Machine-learning estimates, not calculations

## α-quartz SiO2 (P3221), nearest-neighbor pair of a Li interstitial and Al replacing a Si atom
estimated HSE06 results
remark: shallow levels aren't counted
thermodynamic charge transition level (0/-2) from the valence band: 7.54 eV

## 4H-SiC, complex of the Mn interstitial and the Cr_i defect at nearest-neighbour separation
ML-predicted HSE06 results
remark: shallow levels aren't counted
ε(+3/+2) referenced to the valence band edge: 0.5 eV